Sc2ZrGa2 [P4/mbm], neutral Zr vacancy, Zr-rich | ML-DFT (r2SCAN) | energy of formation: 2.55 eV
KLi6Ti8B24 [P6/mmm], neutral B vacancy, B-rich | ML-DFT (r2SCAN) | energy of formation: 2.64 eV
Nb3PS3 [P63/m], neutral S vacancy, S-rich | ML-DFT (r2SCAN) | energy of formation: 3.43 eV
Nb3AlN [Cmcm], neutral N vacancy, N-rich | ML-DFT (r2SCAN) | energy of formation: 3.21 eV
UHfZr2N4 [R3m], neutral N vacancy, N-rich | ML-DFT (r2SCAN) | energy of formation: 3.75 eV
K2BaCdBi2 [Pmc21], neutral Ba vacancy, Ba-rich | ML-DFT (r2SCAN) | energy of formation: 3.21 eV
Na2ZnS2 [Ibam], neutral S vacancy, S-rich | ML-DFT (r2SCAN) | energy of formation: 3.45 eV
Cu3MgO(PO4)2 [P-1], neutral O vacancy, O-rich | ML-r2SCAN+U | energy of formation: 3.30 eV